Calculated results with some random noise added

When an oxygen atom at an interstitial site beside silicon substituting for hafnium in m-HfO2 is calculated with approximate HSE06 (remark: some electrons of Si_Hf–O_i(-4) may be the host's own; Si_Hf–O_i(-4) may not be converged; some electrons of Si_Hf(-2) may be the host's own), the binding energy of the pair in charge state -4 is 0.23 eV.

When Sr on Hf's site next to Y on Hf's site in HfZrO4 in Pc (an ordered alloy) is calculated with approximate HSE06, the -1/-3 transition level relative to the CBM (downward) is 3.79 eV.